ML-r²SCAN with HSE06 band edges gives Se on O's site in Be4B6O12Se (I-43m) (remark: further charges may be stable) a charge-state transition level (+1/0) referenced to the VBM of 1.71 eV. ML-HSE06 hybrid DFT predicts that Mn2Ca2SrBaS6 (Cmcm) has an estimated bandgap energy of 2.80 eV. ML-r2SCAN meta-GGA gives Sr3Li5Fe6Si9 (P2/m) an average linear thermal expansion coefficient at room temperature of 15.2 ×10⁻⁶ K⁻¹. ML-r²SCAN with HSE06 band edges predicts that PtCoO2 on ZnO(10-10) (remark: this method failed a lab check) has an electron injection barrier of 1.25 eV.